| Formula | Symmetry | Functional | Highest plasma frequency [eV] |
|---|---|---|---|
| GdRuRhAl | Pmmm, orthorhombic | ML-DFT-r2SCAN | 4.93 |
| YIrIn11 | R-3c | ML-DFT-r2SCAN | 4.37 |
| Rh₅CuGa₂ | Pbam, orthorhombic | ML-DFT-r2SCAN | 3.99 |
| Ba₄Pd₃Ge | Pmm2, orthorhombic | ML-DFT-r2SCAN | 2.84 |
| ordered LaNi₂Sn₀.₅Ge₁.₅ | P4̄m2, tetragonal | ML-DFT-r2SCAN | 4.70 |
| LaMg₄Pt₂ | P4₂/mnm, tetragonal | ML-DFT-r2SCAN | 4.62 |
| ZrMnNiAl₅ | P1, triclinic | ML-DFT-r2SCAN | 2.80 |
| Ta₂Hf₃Ni₃ | Pmmm, orthorhombic | ML-DFT-r2SCAN | 4.11 |
| Ta₄Hf₃Mn | P3̄m1, trigonal | ML-DFT-r2SCAN | 4.14 |
| Zr2PtAuGa4 | Amm2 | ML-DFT-r2SCAN | 3.66 |
| HoB2C2 | P4/mbm | ML-DFT-r2SCAN | 5.56 |
| ordered CaErZn₆Si₁.₅Sn₁.₅ | C2/m, monoclinic | ML-DFT-r2SCAN | 3.89 |
| Sc₆AsSe₃S₂ | C2/m, monoclinic | ML-DFT-r2SCAN | 3.99 |
| Cl₂Au₃InSb₄ | P4̄m2, tetragonal | ML-r²SCAN+rVV10 | 3.74 |
| Y₂NiPt₃Al₄ | P4̄m2, tetragonal | ML-DFT-r2SCAN | 5.00 |
| Na₄MnVFe₂AgB₄ | P3m1, trigonal | ML-DFT-r2SCAN | 3.08 |